Crystal  Symmetry  Case  Theory  Remark  Result
amorphous molybdenum-titanium-lanthanum (84 at.% Mo, 12 at.% Ti and 4 at.% La)  -  -  ML-r2SCAN  a learned potential made the glass; the modulus is about 15% above a fully relaxed glass's  Young's modulus 130 GPa
ScFeO3  Pnma  neutral O vacancy, O-rich  ML-r2SCAN  -  formation energy 4.43 eV
rhombohedral CdCN2 (01-12)/TiO2 (112) (I4_1/amd) interface, fit 2  -  -  ML-r2SCAN+rVV10  this method failed a lab check  work of separation 0.70 J/m²
orthorhombic AgC6F5  #63  H_i  ML-DD-RSH-CAM  further charges may be stable  transition level above valence band (0/-1) 3.83 eV
LaNiPtSbAs  P4/nmm  -  ML-r2SCAN  -  plasma frequency 3.55 eV
monoclinic BiScIrO6  #3  -  ML-r2SCAN  -  plasma frequency 0.57 eV
Lu5Si3 on Si(111), with segregated Y  -  -  ML-r2SCAN  -  interface energy 0.29 J/m²
Sc3Ni gate on a-ZrO2  -  -  ML-r2SCAN  a learned potential made the glass; this method failed a lab check  effective work function 3.59 eV
glassy arsenic-tellurium-sulfur (42 at.% As, 34 at.% Te and 24 at.% S)  -  -  ML-r2SCAN+rVV10  a learned potential made the glass  Young's modulus 18.2 GPa
hexagonal HfS2  #194  H_i, in the growth that favours it most  ML-r2SCAN+rVV10 with HSE06 band edges  further charges may be stable  formation energy with Fermi level in mid gap 0.81 eV
monoclinic RbNaLi6Hf2O8(100) surface  #12  from the bulk band edges  ML-r2SCAN  -  ionization potential 3.48 eV
orthorhombic Mn2Cr2Ag3O8  #42  -  ML-HSE06  -  electronic permittivity 6.03
KTa0.75Sb0.25O3/Sr0.5Pb0.5Sn0.75Ge0.25O3 heterojunction, coherently strained to (001)-oriented BaTiO3  -  -  an ML model of a dielectric-dependent hybrid with spin–orbit coupling  this method failed a lab check  hole barrier from the first layer into the second -0.93 eV
Ag2BeSnTeS3  Cm  S vacancy, in the growth that favours it most  ML-r2SCAN+rVV10 with HSE06 band edges  further charges may be stable  formation energy with Fermi level in mid gap 0.92 eV
monoclinic CdGeSbP  #9  -  ML-GW (G0W0 from r2SCAN)  -  predicted band gap 0.77 eV
monolayer h-BN on a HfTe2 electrode  -  -  ML-r2SCAN+rVV10 with HSE06 band edges  this method failed a lab check  electron barrier 3.75 eV
rhombohedral SnCaSe2  #160  -  ML-HSE06, on the structure from r2SCAN+rVV10  -  electronic permittivity in HSE06 8.9
GaAs0.3125Sb0.6875/In0.875Al0.125P heterojunction, coherently strained to (110)-oriented GaAs  -  -  ML-HSE06 with spin–orbit coupling  this method failed a lab check  electron barrier from the first layer into the second 0.05 eV
triclinic Hf7IrO16  #1  V_O⁰, O-rich  ML-r2SCAN  -  formation energy 3.51 eV
glassy Si26.7Y5.9Al3.9Mg2.7O40.7N20.1  -  -  ML-r2SCAN with HSE06's shift  a learned potential made the glass; this method failed a lab check  predicted Tauc gap 5.07 eV
cubic Rb2Pb2Se3  #199  -  ML-HSE06  -  predicted band gap 1.72 eV
monoclinic TiSn2Se6  #12  -  ML-HSE06  -  predicted band gap 0.61 eV
SrCaZrSn3O10  Aea2  -  ML-r2SCAN  without LO-TO splitting  highest zone-center phonon 792 cm-1
P4/mmm MnIr(112) on P63mc ZnO(10-10)  -  -  ML-r2SCAN+rVV10 with HSE06 band edges  this method failed a lab check  electron barrier 0.19 eV